Learned estimates of DFT results for known or invented materials (not simulated directly):

At the ML-r2SCAN level, aluminum antimonide (110) covered by Cr<sub>3</sub>Ge shows an interfacial energy of 1.68 J/m². At the ML-r2SCAN level, silicon(001) covered by AuGa<sub>2</sub>, with Ga segregation shows an interfacial energy of 0.73 J/m².